Properties predicted by machine learning

When Ce₂SiF₂ in R-3m is calculated with ML-HSE06, the predicted band gap is 0.22 eV. When the (010) ordered Sc₃.₅In₁.₅N surface in Cmmm is calculated with ML-RPBE, the E_ad of N using RPBE is -0.93 eV. When Li₂CaI₄ in Cmmm is calculated with ML-r²SCAN+rVV10, the formation energy per atom is -1.58 eV atom⁻¹. We ran ML-r²SCAN on a neutral Y vacancy in Y4Rh2Pd in R-3m (Y-rich) and found that its energy of formation is 2.38 eV.